Estimates, from a fitted model

# ML-estimated thermal expansion coefficient [10⁻⁶/K]; ML-estimated Debye temperature [K]; ML-estimated bulk modulus K [GPa]; ML-estimated volume per atom [Å³]
Mg3Al2Ge3O12: 6.7 665 161 9.87
Pr2Si5Pd3: 11.5 370 131 17.41
SrS0.01C0.99N2: 15.8 292 61 16.56
YNi2Si1.84Mg0.16: 11.8 440 133 15.13
Cd2PtO4: 9.4 313 171 12.35
Hf2NO: 7.9 380 244 11.74
Hf2ErSi: 8.7 270 102 21.5
BaAl2GeS6: 10.9 292 38.4 23.3
SrMn2Si0.58Ge1.42: 16.2 341 68 19.71
Ru3B: 7.9 439 307 11.75
nickel diselenite (NiSe2O5): 15.5 322 42.5 13.38
Sc3InSi: 9.9 419 86 21.2
BiCrSeO6: 6.6 416 128 12.31
Mn1.4Co1.6TeO6: 9.5 436 145 11.43
Ba5Nd2Ti5O18: 11.0 434 124 13.72
PdCl: 24.6 171 35.2 20.4
ZnBr: 30.8 158 18.8 27.4
C3H9WS4: 25.5 216 11.1 12.78
RbBa2Nb3O10: 11.9 383 91 15.05
Ta2CN [P63/mmc]: 7.1 511 356 10.75
AgCd2InSe4: 4.0 176 47.6 27.7
MnCO2: 12.0 418 74 11.81
YRuO4: 7.3 511 171 11.93
Tb2W3O12: 6.9 301 76 14.29